Machine-learning estimates, not calculations

Compound, Symmetry, Case, Functional, Result
4H-SiC, -, P on the C site beside Bi substituting for C, estimated HSE06, binding energy (positive if they attract) (Bi_C(-1) + P_C(+1) → Bi_C–P_C(0)) 0.24 eV
rutile GeO2, P42/mnm, complex of chlorine on the oxygen site and an antimony atom occupying a germanium site, estimated HSE06, binding energy (positive if they attract) (between neutral defects) -0.54 eV
monoclinic HfO2, -, Al substituting for Hf next to a vacant Hf site, surrogate HSE06, complex binding energy for total charge -3 0.76 eV
silicon, -, Zn on Si's site next to interstitial N, estimated HSE06, neutral-state association energy 1.73 eV
wurtzite GaN, -, Te at a N site beside substitutional Ca on the Ga sublattice, surrogate HSE06, defect-pair binding energy for Ca_Ga(-1) + Te_N(+1) → Ca_Ga–Te_N(0) 0.59 eV
α-Al2O3, -, Ga substituting for Al with the Sn_Al substitutional defect as its nearest neighbour, ML-HSE06, "complex binding energy, Ga_Al(0) + Sn_Al(-1) → Ga_Al–Sn_Al(-1) 0.14 eV"
InGaZnO4, P2/m, "Sr on In's site next to interstitial K, an ordered alloy", ML-predicted HSE06, equilibrium binding energy at the conduction band's bottom 0.49 eV
HfZrO4, Pc, "Lu substituting for Zr next to the O-on-Hf substitution, an ordered alloy", surrogate HSE06, neutral complex dissociation energy 1.48 eV
wurtzite AlN, P63mc, strontium substituting for aluminum beside a molybdenum atom occupying an aluminum site, ML-estimated HSE06, energy released by the reaction Mo_Al(-1) + Sr_Al(-1) → Mo_Al–Sr_Al(-2) -0.18 eV
monoclinic ZrO2, -, interstitial Li as a nearest neighbour of one C atom in place of a host O atom, surrogate HSE06, pair binding energy (C_O(-2) + Li_i(+1) → C_O–Li_i(-1)) 0.75 eV
beta-Ga2O3, -, Br atom occupying an O site paired with substitutional Li on the Ga sublattice, ML-predicted HSE06, binding energy (positive if they attract) (between neutral defects) 4.31 eV
bixbyite In2O3, -, nearest-neighbor pair of substitutional Mg on the In sublattice and Br replacing an O atom, surrogate HSE06, binding energy evaluated at the conduction band's bottom 0.88 eV
bulk hexagonal BN, -, nearest-neighbor pair of Sr on the B site and Mo in place of one B atom, ML-predicted HSE06, fixed-charge binding energy for Mo_B(-1) + Sr_B(-1) → Mo_B–Sr_B(-2) 0.5 eV
"hafnon, HfSiO4", -, complex of Zn on the Si sublattice and one P atom in place of a host Si atom at nearest-neighbour separation, surrogate HSE06, fixed-charge binding energy for P_Si(+1) + Zn_Si(0) → P_Si–Zn_Si(+1) 0.23 eV
α-quartz SiO2, -, Hf on Si's site next to Y on Si's site, ML-predicted HSE06, binding energy in the neutral charge state 0.43 eV
wurtzite BeO, P63mc, Ca_Be-Cl_i complex, ML-predicted HSE06, pair binding energy (Ca_Be(0) + Cl_i(0) → Ca_Be–Cl_i(0)) 0.75 eV
wurtzite ZnO, -, As_O substitutional defect immediately neighbouring substitutional Re on the Zn site, ML-HSE06, Fermi-level-dependent binding energy at the conduction band's bottom 1.2 eV
zinc-blende GaAs, -, titanium replacing a gallium atom beside molybdenum on the gallium site, ML-HSE06, binding energy (attraction positive) for Mo_Ga(-1) + Ti_Ga(0) → Mo_Ga–Ti_Ga(-1) 0.22 eV